These calculated values have been blurred a little, so none is exact

## monoclinic hafnium oxide, La–Ba complex (La_{Hf}–Ba_{Hf})
approximate HSE06 results
association energy (positive = bound) for EF at the CBM: -0.15 eV